Properties predicted by machine learning for possibly hypothetical materials (not simulated directly)

ML-r2SCAN predicts that SrCuIrO6 in C2 has an incompressibility of 88 GPa.

ML-r2SCAN predicts that TiPt$_3$ on InGaAs$_2$ (001) has a specific interfacial energy of 0.87 J/m2.